Neural-network predictions for real and hypothetical materials (not simulated directly).

When Be₃CoSe₄ in P4₂/nmc, #137 is calculated with ML-r²SCAN+rVV10, the predicted direct gap E_g^dir is 1.28 eV. When GeTe₃Zr in R-3, #148 is calculated with ML-HSE06 hybrid DFT, the predicted direct gap E_g^dir is 0.86 eV. When Rb2ZrSi4O11 in C2/c is calculated with ML-HSE06 hybrid DFT, the predicted direct gap E_g^dir is 6.85 eV. We ran ML-HSE06 hybrid DFT on C₁₂H₁₈Cl₃NO₂Sn₂Ra in P-1, #2 and found that its predicted direct gap E_g^dir is 4.10 eV. When GeNa₂S₄Zn in Pc, #7 is calculated with ML-GW (G0W0 from r²SCAN), the predicted direct gap E_g^dir is 4.54 eV. We ran ML-r2SCAN meta-GGA on Se₄TeZn₅ in I-4m2, #119 and found that its predicted direct gap E_g^dir is 1.55 eV. When O₆Sc₃Y in P6₃/m, #176 is calculated with ML-r2SCAN meta-GGA, the predicted direct gap E_g^dir is 3.95 eV. We ran ML-r2SCAN meta-GGA on F₆InKSe in P312, #149 and found that its predicted direct gap E_g^dir is 4.19 eV. We ran ML-r²SCAN+U on Cs2KMn3H12 in C2/c and found that its predicted direct gap E_g^dir is 1.39 eV. We ran ML-r2SCAN meta-GGA on F₄K₂ORe in P2₁, #4 and found that its predicted direct gap E_g^dir is 1.78 eV. We ran ML-r²SCAN+rVV10 on As₂O₆Sr in C2, #5 and found that its predicted direct gap E_g^dir is 4.11 eV. We ran ML-r²SCAN+rVV10 on MgS₃Zr in P6₃/mmc, #194 and found that its predicted direct gap E_g^dir is 1.15 eV. We ran ML-r²SCAN+U on BiGaO₃ in Cc, #9 and found that its predicted direct gap E_g^dir is 3.24 eV. When FeGeLi₃O₅ in Pna2₁, #33 is calculated with ML-HSE06 hybrid DFT, the predicted direct gap E_g^dir is 4.71 eV. When AgTaF₆ (silver hexafluorotantalate) in Ia-3, #206 is calculated with ML-r2SCAN meta-GGA, the predicted direct gap E_g^dir is 3.93 eV. When corundum-type thallium sesquioxide is calculated with ML-r2SCAN meta-GGA, the predicted direct gap E_g^dir is 0.12 eV.